A fitted model's guesses for possibly hypothetical materials (not first-principles results).

When BaTa on amorphous Al2O3 is calculated with ML-r2SCAN (remark: a learned potential made the glass; this method failed a lab check), the WF_eff is 3.23 eV.
We ran ML-HSE06 on non-crystalline Al22Sb12Ge11Se33S22 (remark: a learned potential made the glass) and found that its predicted bandgap without tail states is 2.40 eV.
We ran ML-r2SCAN+rVV10 on the (001) surface of Nb2Mo2O11 (C2/m) and found that its ionization potential (IP) is 8.60 eV.
When a Ta3Co gate on a-HfSiO4 is calculated with ML-r2SCAN (remark: a learned potential made the glass), the unrelaxed interfacial separation energy per unit area is 2.21 J m-2.
We ran ML-r2SCAN+rVV10 on tetragonal BaLa2O4 (I-42d, tetragonal) and found that its mh* is 3.01 mₑ.
We ran ML-r2SCAN on the orthorhombic NbPdGe (102) surface (Pnma, orthorhombic) and found that its work function Φ is 4.32 eV.
We ran ML-r2SCAN with HSE06 band edges on the point defect Al_{Cu} in tetragonal CaCuSF (P4/nmm, tetragonal) (optimal growth conditions for forming the defect) (remark: further charges may be stable) and found that its formation energy ΔEf with the Fermi level at the center of the bandgap is 4.00 eV.
When the point defect N_{S} in orthorhombic ordered Hg0.5Cd0.25Zn0.25S (Pmn21, orthorhombic) (optimal growth conditions for forming the defect) is calculated with ML-r2SCAN+rVV10 with HSE06 band edges (remark: further charges may be stable), the formation energy ΔEf with the Fermi level at the center of the bandgap is 3.88 eV.
We ran ML-r2SCAN+rVV10 on Al3Sn4B9Te4O12 (P212121) and found that its G-modulus is 27.0 GPa.
We ran ML-r2SCAN+rVV10 on amorphous Ca76Sr24 oxide (remark: a learned potential made the glass) and found that its modulus of elasticity in tension is 62 GPa.
When orthorhombic Ti5Nb5Sn6 (Amm2, orthorhombic) is calculated with ML-r2SCAN, the plasma energy is 1.81 eV.
When cubic MgTiRhIn (F-43m, cubic) is calculated with ML-GW (G0W0@r2SCAN), the predicted E_gap is 0.79 eV.
When Zr12In3Bi (Pmmm) is calculated with ML-r2SCAN, the predicted E_gap is 0.00 eV.
We ran ML-r2SCAN on tetragonal Mg2NiSi2 (P4/mbm, tetragonal) and found that its plasma energy is 4.39 eV.
When the point defect Sn_{Te} in monoclinic tellurium disulfide (TeS2) (C2/c, monoclinic) (optimal growth conditions for forming the defect) is calculated with ML-r2SCAN+rVV10 with HSE06 band edges (remark: further charges may be stable), the formation energy ΔEf with the Fermi level at the center of the bandgap is 1.31 eV.
We ran ML-r2SCAN+rVV10 on trigonal CaGaGeH (P3m1, trigonal) and found that its mh* is 0.250 mₑ.